Estimates for ideal, clean interfaces

| compound | method | remark | ideal work of separation [J m-2] |
|---|---|---|---|
| Cmc21 WP2(021)/R-3m HgIn(10-14) interface | ML-estimated r²SCAN+rVV10 | - | 1.36 |
| P63/mmc Tb(10-10)/P63/mmc Ti3Al(10-10) interface | ML-estimated r²SCAN+rVV10 | - | 2.9 |
| Cmcm BaPd(010)/Pbcn AlTaO4(010) interface | ML-estimated r²SCAN+rVV10 | this method failed a lab check: work of separation | 1.34 |
| P63/mmc V2AlC(10-10)/P63/mmc MoS2(0001) interface | ML-estimated r²SCAN+rVV10 | this method failed a lab check: work of separation | 0.76 |
| Pm-3m TiIr3(111)/Fd-3m MgCu2(110) interface | ML-estimated r²SCAN+rVV10 | - | 3.79 |
| Fm-3m Pb(100)/Cmcm YSi(010) interface | ML-estimated r²SCAN+rVV10 | - | 1.38 |
| Fd-3m SrPd2(111)/R-3m PdCoO2(01-12) interface | ML-estimated r²SCAN+rVV10 | - | 1.95 |
| Pnma TiSi(110) on P63/mmc Tc(10-11) | ML-estimated r²SCAN+rVV10 | - | 4.43 |
| P21/m Ta2Se3(10-1) on F-43m TaRuSb(110) | ML-estimated r²SCAN+rVV10 | this method failed a lab check: work of separation | 1.15 |
| K(110) on an orthorhombic perovskite-structured YAlO3(100) substrate | ML-estimated r²SCAN+rVV10 | this method failed a lab check: a work of adhesion's change between two substrates | 0.57 |
| P63/mmc Co(10-10)/Pm-3m HoMg(100) interface | ML-estimated r²SCAN+rVV10 | - | 3.37 |
| P4/mmm NbRu(110)/Pm-3m ThRh3(100) interface | ML-estimated r²SCAN+rVV10 | - | 5.46 |
| Pm-3m ThTe(111)/Fd-3m ZnAl2O4(111) interface | ML-estimated r²SCAN+rVV10 | this method failed a lab check: work of separation | 3.6 |
| Pnma TiB(210) on P63/mmc Co(10-10) | ML-estimated r²SCAN+rVV10 | - | 4.75 |
| Fm-3m NiSi2(111) on Pnma SnS(100) | ML-estimated r²SCAN+rVV10 | this method failed a lab check: work of separation | 0.66 |
| I4/mcm Ta2Si(112)/P63/mmc Ti(0001) interface | ML-estimated r²SCAN+rVV10 | - | 4.8 |
| P63/mcm Zr5Al3C(10-10) on Im-3m Li(110) | ML-estimated r²SCAN+rVV10 | - | 1.74 |
| Pm-3m LaCd(110)/P4/nmm SrHCl(001) interface | ML-estimated r²SCAN+rVV10 | this method failed a lab check: work of separation | 0.41 |
| I4/mcm Ta5Si3(101)/Pmn21 WTe2(001) interface | ML-estimated r²SCAN+rVV10 | - | 1.5 |
| Pmn21 WTe2(001)/Pnnm Zr2Se(010) interface | ML-estimated r²SCAN+rVV10 | - | 1.41 |
| Cd(0001) on SrO(110) (rock salt structure) | ML-estimated r²SCAN+rVV10 | this method failed a lab check: a work of adhesion's change between two substrates | 1.07 |
| P-6m2 MoP(0001)/Fd-3m Mg2GeO4(111) interface | ML-estimated r²SCAN+rVV10 | this method failed a lab check: work of separation | 3.27 |
| P6/mmm ScB2(11-20) on I-42m Ag2ZnSnS4(103) | ML-estimated r²SCAN+rVV10 | this method failed a lab check: work of separation | 2.45 |
| Cmcm YGe(010)/P-3m1 Ni2In3(01-11) interface | ML-estimated r²SCAN+rVV10 | - | 1.82 |